Estimated by a model fitted to DFT

alpha-quartz SiO2 [P3221], Nb on Si's site next to interstitial O
functional: ML-HSE
remark: shallow levels aren't counted
(0/-1) charge transition level above the VBM: 3 eV

ZrO2 [P42/nmc], S migration by the interstitial mechanism, tetragonal, charge -2
functional: surrogate r²SCAN
migration barrier: 1.43 eV